Rough figures, taken from calculations and perturbed at random

## α-Al2O3, C at a site normally held by O in the first coordination shell of substitutional Ti on the Al site
approximate HSE06 results
fixed-charge binding energy (q = +1): 0.48 eV

## hafnon, HfSiO4, one Al atom in place of a host Si atom and N on the O sublattice on neighbouring sites
approximate HSE06 results
energy lowering upon pairing, Al_Si(-1) + N_O(+4) → Al_Si–N_O(+3): 4.3 eV

## α-quartz SiO2, F_O-F_O pair
approximate HSE06 results
remark: the host may rearrange around F_O(0)
binding energy (positive if they attract) (between neutral defects): 3.61 eV

## wurtzite GaN, F at an interstitial site and F substituting for N side by side
approximate HSE06 results
remark: F_i can rearrange into a lower defect
fixed-charge binding energy for F_N(+2) + F_i(-1) → F_N–F_i(+1): 3.2 eV

## HfZrO4 [Pc], N_O-Ta_Hf pair, an ordered alloy
approximate HSE06 results
reaction energy gain for N_O(-1) + Ta_Hf(-1) → N_O–Ta_Hf(-2): 0.33 eV

## 4H-silicon carbide, Si-on-C antisite complexed with substitutional vanadium on the Si site
approximate DFT-HSE06 results
binding energy Eb for Si_C^{0} + vanadium_Si^{0} -> (Si_C–vanadium_Si)^{0} (isolated defects minus complex): 0.96 eV

## zinc-blende InP, empty In lattice site with a single Sn atom replacing In as its nearest neighbour
approximate HSE06 results
remark: Sn_In–v_In(+1) can rearrange into a lower defect; Sn_In–v_In can rearrange into a lower defect; v_In(0) can rearrange into a lower defect; the host may rearrange around v_In(0); v_In can rearrange into a lower defect
complex binding energy with E_F at the valence band's top: -0.07 eV

## cubic In2O3, single Si atom replacing In paired with substitutional C on the O site at nearest-neighbour distance
approximate HSE06 results
remark: C_O–Si_In(+4) has rearranged away from the named sites; the host may rearrange around C_O(+4)
binding energy for C_O(+4) + Si_In(+1) + e⁻ → C_O–Si_In(+4): 1.29 eV

## crystalline InGaZnO4, with Ga and Zn ordered in rows, N_O substitution paired with interstitial F
approximate HSE06 results
remark: N_O–F_i(+2) can rearrange into a lower defect; N_O–F_i can rearrange into a lower defect; the host may rearrange around N_O(+3); N_O(+3) may not be converged; F_i can rearrange into a lower defect
pair binding energy (N_O(+3) + F_i(-1) → N_O–F_i(+2)): 1.42 eV

## polar orthorhombic HfO2, single C atom replacing O directly beside the O monovacancy
approximate HSE06 results
binding energy of the pair in charge state 0: 1.72 eV

## β-Ga2O3 [C2/m], S on O's site next to S on O's site
approximate HSE06 results
binding energy of the complex formed via S_O(0) + S_O(+2) → S_O–S_O(+2): 1.07 eV

## bulk hexagonal BN, B_N-B_N complex
approximate HSE06 results
association energy for B_N(0) + B_N(0) → B_N–B_N(0): 3.16 eV